{"formula": "monoclinic NaCoH2BP2O9", "sg": "P2_1/c, monoclinic", "xc": "ML-r2SCAN+U", "shear modulus μ [GPa]": 38}
{"formula": "orthorhombic SrY7Mg5", "sg": "Imm2, orthorhombic", "xc": "ML-DFT (r2SCAN)", "shear modulus μ [GPa]": 22}
{"formula": "Ta7W6Bi2", "sg": "P-3", "xc": "ML-DFT (r2SCAN)", "shear modulus μ [GPa]": 47}
{"formula": "orthorhombic Ba2Fe2Ni10SbP6", "sg": "Cmm2, orthorhombic", "xc": "ML-DFT (r2SCAN)", "shear modulus μ [GPa]": 50}